Machine-learning estimates, not calculations

ML-predicted r2SCAN+rVV10 gives bcc K(111)/trigonal Sm2O2S(0001) (remark: this method failed a lab check: work of separation) a work of separation W_sep of 0.46 J/m^2.
ML-predicted r2SCAN+rVV10 predicts that tetragonal Ni2B(110)/hexagonal Zr5Al3C(0001) has a work of separation W_sep of 4.3 J/m^2.
ML-predicted r2SCAN+rVV10 gives spinel Mg2GeO4(110)/M-LiTa3O8(110) a work of separation W_sep of 0.89 J/m^2.
ML-predicted r2SCAN+rVV10 gives trigonal TiSe2(0001)/cubic PtAl(111) a work of separation W_sep of 1.13 J/m^2.
ML-predicted r2SCAN+rVV10 predicts that bcc Ta(100)/cubic TbNiSb(110) (remark: this method failed a lab check: work of separation) has a work of separation W_sep of 3.09 J/m^2.
ML-predicted r2SCAN+rVV10 predicts that CrB-type TaB(001)/cubic NbO(100) has a work of separation W_sep of 4.23 J/m^2.
ML-predicted r2SCAN+rVV10 gives tetragonal V3B2(110)/cubic ZnGa2O4(110) (remark: this method failed a lab check: work of separation) a work of separation W_sep of 4.06 J/m^2.
ML-predicted r2SCAN+rVV10 gives hexagonal WN(0001)/orthorhombic YGe3(001) a work of separation W_sep of 3.92 J/m^2.
ML-predicted r2SCAN+rVV10 predicts that cubic CdF2(111)/monoclinic Ta2O5(110) has a work of separation W_sep of 0.98 J/m^2.
ML-predicted r2SCAN+rVV10 gives half-Heusler TaRuSb(110)/cubic BP(110) a work of separation W_sep of 2.75 J/m^2.
ML-predicted r2SCAN+rVV10 predicts that tetragonal ZrS(001)/hexagonal AlN(10-10) (remark: this method failed a lab check: work of separation) has a work of separation W_sep of 0.75 J/m^2.
ML-predicted r2SCAN+rVV10 predicts that bcc W(100)/orthorhombic Fe3Al2Si4(021) has a work of separation W_sep of 4.73 J/m^2.
ML-predicted r2SCAN+rVV10 gives tetragonal CoGa3(001)/tetragonal WSi2(001) a work of separation W_sep of 3.35 J/m^2.
ML-predicted r2SCAN+rVV10 gives tetragonal BaWO4(112)/tetragonal SrWO4(001) a work of separation W_sep of 0.87 J/m^2.
ML-predicted r2SCAN+rVV10 gives cubic RuAl(100)/cubic LaZn(110) a work of separation W_sep of 4.29 J/m^2.
ML-predicted r2SCAN+rVV10 predicts that trigonal PtSe2(0001)/rhombohedral Ba3As2O8(0001) (remark: this method failed a lab check: work of separation) has a work of separation W_sep of 0.28 J/m^2.